Estimates for ideal, clean interfaces

Within ML-predicted r²SCAN+rVV10, Fm-3m ErAs(100) on F-43m SiGe(110) (remark: this method failed a lab check: work of separation) is found to have a work of separation per unit area of 1.19 J/m2.
Ni3N(0001) deposited on RuAl2(001) was studied in ML-predicted r²SCAN+rVV10 (remark: this method failed a lab check: work of separation), where its work of separation per unit area equals 4.65 J/m2.